Properties predicted by machine learning for possibly hypothetical materials.

Crystal	Symmetry	Case	Method	Remark	Result
monoclinic SrNb2O6 (strontium metaniobate)	P21/c, #14	Pt-on-Nb substitution (PtNb)	ML-r²SCAN with HSE06 band edges	further charges may be stable	(+/0) donor level above the valence band 1.28 eV
monoclinic MgBe2Se3	Cc, #9	Cu-on-Be substitution (CuBe)	ML-r²SCAN with HSE06 band edges	further charges may be stable	(+/0) donor level above the valence band 0.34 eV
monoclinic CaZr2ScBiN2	P2/m, #10	(2 1 0) surface	an ML model of the study of adsorption in HSE06+D4 (starting from r²SCAN+rVV10's structures)	-	CO adsorption energy (HSE06+D4) -2.23 eV
rhombohedral Al4BiSb3	R3m, #160	temperature: 300	ML-r²SCAN	-	direction-averaged phonon thermal conductivity of the isotopically pure crystal at 300 K from the Boltzmann transport equation with r2SCAN 30.3 W/m·K
amorphous 46Ta2O5·42.3ZrO2·11.7HfO2	-	-	ML-r²SCAN+rVV10	a learned potential made the glass	Young's modulus 106 GPa
tetragonal Ag3Cl2F	P-4n2, #118	(3 0 1) surface	ML-r²SCAN	-	ionisation energy 6.32 eV
rhombohedral Nb3VO6	R-3, #148	-	ML-r²SCAN+U and HSE06	-	static dielectric constant κ 15.5
Hg2Ga4GeSiS8	P-42m	(101) surface	ML-r²SCAN	-	surface formation energy 0.42 J m-2
hexagonal AlTe (aluminum monotelluride)	P-6m2, #187	neutral missing Al atom (VAl), μ_Al at the Al-rich limit	ML-r²SCAN+rVV10	-	defect formation enthalpy ΔH_f 1.88 eV
Ni4(Se2O7)(SeO4)3	Amm2	-	ML-HSE	-	estimated bandgap 4.31 eV
hexagonal CaRhIn	P-62m, #189	(21-30) surface	ML-r²SCAN	-	CO adsorption energy (r2SCAN) -2.07 eV
Fm-3m Au(100) on Immm Li2PdO2(011)	-	-	ML-r²SCAN+rVV10 with HSE06 band edges	this method failed a lab check	Schottky barrier height for electrons 1.74 eV
La2BO	P4/m	-	ML-r²SCAN	-	bulk resistivity at room temperature 78 μΩ-cm
rhombohedral SrGa2Cr2As2	R-3m, #166	-	ML-r²SCAN+rVV10	-	estimated bandgap 0.00 eV
orthorhombic MgAl2O4 (magnesium aluminum oxide)	Pnma, #62	(1 0 1) surface	ML-r²SCAN	-	ionisation energy 6.87 eV
triclinic Rb2CSe5	P-1, #2	-	ML-r²SCAN and r²SCAN+rVV10	-	ε_∞ 4.73
amorphous 48.8P2O5·42.5TiO2·8.7Ta2O5	-	-	ML-r²SCAN+rVV10	a learned potential made the glass	formation energy per atom (E_form) -2.65 eV atom⁻¹
Ag3Mg2VO6	P3112	-	ML-r²SCAN	-	static dielectric constant κ 16.4
Zr2GeTe2O4	Cm	(110) surface	ML-r²SCAN	-	ionisation energy 5.23 eV
a-Si0.73Al0.27O1.221N0.429	-	-	an ML model of a learned potential	-	density 2.60 g/cc
amorphous Hf0.7Ta0.3O2.15 on InAlAs2	-	-	ML-r²SCAN with hybrid band edges	a learned potential made the glass; this method failed a lab check	conduction band offset (Hf0.7Ta0.3O2.15 minus InAlAs2) 1.48 eV
hexagonal ScNb3S6	P6322, #182	-	ML-r²SCAN	-	effective mass of holes 0.44 m₀
zircon-type CaCrO4(100) on top of tetragonal CuInS2(101)	-	-	ML-r²SCAN+rVV10	this method failed a lab check	ideal work of separation (W_sep) 0.54 J m-2
monoclinic Co2Al9(101) on top of rhombohedral Ca2PI(0001)	-	-	ML-r²SCAN+rVV10	this method failed a lab check	ideal work of separation (W_sep) 0.40 J m-2
rhombohedral Cd3W4S8	R3m, #160	-	ML-r²SCAN	-	E_form -0.71 eV atom⁻¹
BiMnSe2Br	Pnma	-	ML-r²SCAN+rVV10	without LO-TO splitting	highest optical phonon frequency at Γ 213 cm⁻¹
monoclinic AcSb3Se3S3	Cc, #9	-	ML-evGW0	-	estimated bandgap 1.93 eV
monoclinic BaSn3S4	Pm, #6	(1 2 0) surface	ML-r²SCAN	-	ionisation energy 4.32 eV
rhombohedral ordered CaHf0.5Zr0.5O3	R3, #146	Ca interstitial (Ca_i), growth conditions giving the lowest defect formation energy	ML-r²SCAN with HSE06 band edges	further charges may be stable	defect formation energy E^f for a mid-gap Fermi level 0.78 eV
rhombohedral CaMnO3 (calcium manganate)	R-3, #148	(0001) surface	ML-r²SCAN+U	-	ionisation energy 3.84 eV
C16H12N8S2	C2	-	ML-HSE	-	estimated bandgap 3.33 eV
rhombohedral ZnGeSiO5	R3, #146	v_Ge migration, ion charge: 2, path: the easiest	ML-HSE06 on a learned potential's paths	-	migration energy 1.83 eV